Within ML-r2SCAN+rVV10 with HSE06 band edges, the point defect Mo(Be) in monoclinic Ag₂BeGeTe₂S₂ (C2, monoclinic) (in the growth regime where the defect forms most readily) (remark: further charges may be stable) is found to have a formation energy (EF = Eg/2) of 1.86 eV.
The (011) surface of AgHgSeF (Pmma) was studied in ML-r²SCAN, where its ionisation energy equals 5.74 eV.
Within ML-r²SCAN, hexagonal lanthanum zinc indium sulfide La₃ZnInS₇(112̄0) surface (P6₃, hexagonal) (from the bulk band edges) is found to have an ionisation energy of 4.67 eV.
Within ML-r2SCAN+rVV10, cubic Rb₂SeCl₆ (Fm3̄m, cubic) (evaluated at temperature T = 300 K) is found to have a lattice thermal conductivity κ_pure of isotopically pure material of 0.78 W/m·K.
Within ML-r2SCAN+U, trigonal DyBiTeO₆ (P3̄1c, trigonal) (remark: without LO-TO splitting) is found to have a highest-frequency Γ mode without LO–TO splitting of 690 1/cm.
Within ML-r2SCAN+rVV10, orthorhombic magnesium mercury sulfide MgHg₂S₃(100) surface (Cmc2₁, orthorhombic) (from the bulk band edges) is found to have an ionisation energy of 6.23 eV.
the Mo₃Ta–Al₂O₃ interface was studied in ML-r²SCAN (remark: a learned potential made the glass; this method failed a lab check), where its WF_eff equals 3.95 eV.
Within ML-r2SCAN+rVV10, triclinic Ba₂Ca₄Te₂Se₄S (P1̄, triclinic) is found to have an effective hole mass of 1.00 m₀.
tetragonal La₁₂Al₄ZnIn₈Pd₃₁ (P4/mmm, tetragonal) was studied in ML-r²SCAN, where its ωp equals 3.03 eV.
Within ML-r2SCAN+U, monoclinic SrFeO₂Cl (C2/m, monoclinic) is found to have an effective hole mass of 14.2 m₀.
Within ML-r2SCAN with HSE06's shift, amorphous Si54Y22Sr16La8 oxynitride with 18% N (remark: a learned potential made the glass; this method failed a lab check) is found to have an estimated Tauc bandgap Eg of 5.04 eV.
glassy Ga₂₃In₁₃S₂₁Te₄₃ was studied in ML-r²SCAN (remark: a learned potential made the glass), where its total dielectric constant (electronic + ionic) equals 17.8.